Machine-learning estimates, not calculations

crystal  symmetry  system  method  migration barrier [eV]
WSe2  P63/mmc  As migration by the interstitial mechanism, bulk 2H, charge +1  ML-estimated HSE  0.96
rhombohedral lanthanum aluminium oxide  R-3c, #167  Pd interstitial migration, charge state +4  estimated r²SCAN  2.54
fluorite-type calcium difluoride  Fm-3m, #225  Hf interstitial migration, charge state 0  ML-r²SCAN  1.55
zinc blende gallium monoarsenide  F-43m, #216  W interstitial migration, charge state +1  ML-predicted r²SCAN  1
θ-aluminum(III) oxide  C2/m, #12  V_O-mediated As_O diffusion, charge state +1  ML-predicted HSE  2.88
monoclinic zirconium(IV) oxide  P2_1/c, #14  As interstitial migration, charge state +1  ML-estimated HSE  2.52
cuprite red copper oxide  Pn-3m, #224  N interstitial migration, charge state +1  estimated HSE  1.24
rutile titanium(IV) oxide  P4_2/mnm, #136  Ta interstitial migration, charge state +3  surrogate HSE  1.79
BAs  F-43m  Ge migration by the interstitial mechanism, zinc-blende, charge -2  estimated HSE  1.76
hexagonal lanthanum sesquioxide  P-3m1, #164  As interstitial migration, charge state +5  ML-predicted HSE  1.88
monoclinic hafnium(IV) oxide  P2_1/c, #14  B interstitial migration, charge state +1  ML-predicted r²SCAN  1.27
diamond-cubic carbon  Fd-3m, #227  Sb interstitial migration, charge state +3  ML-predicted HSE  5.69
ordered zinc blende GaInAs2  P-4m2, #115  H interstitial migration, charge state -1  surrogate r²SCAN  0.84
zinc blende cadmium(II) telluride  F-43m, #216  P interstitial migration, charge state +1  ML-HSE  0.75
zinc blende aluminium arsenide  F-43m, #216  N interstitial migration, charge state +1  ML-predicted r²SCAN  1.47
bulk 2H-tungsten(IV) sulfide  P6_3/mmc, #194  Sn interstitial migration, charge state +2  surrogate r²SCAN  1.44
ZrSiO4  I41/amd  Pt migration by the interstitial mechanism, zircon-type, charge +2  ML-HSE  1.14
zinc blende ZnSe  F-43m, #216  Mn interstitial migration, charge state +3  estimated r²SCAN  0.86
bixbyite scandium sesquioxide  Ia-3, #206  V_O-mediated Se_O diffusion, charge state +2  ML-estimated r²SCAN  2.19
HfSiO4  I41/amd  Mo migration by the interstitial mechanism, zircon-type, charge +4  ML-estimated r²SCAN  1.01
wurtzite gallium mononitride  P6_3mc, #186  Pd interstitial migration, charge state +1  estimated HSE  0.66
β-trisilicon tetranitride  P6_3/m, #176  S interstitial migration, charge state +1  estimated HSE  0.77
4H-carborundum  P6_3mc, #186  Zr interstitial migration, charge state +2  ML-predicted HSE  2.55
zinc blende indium monophosphide  F-43m, #216  W interstitial migration, charge state 0  ML-r²SCAN  1.23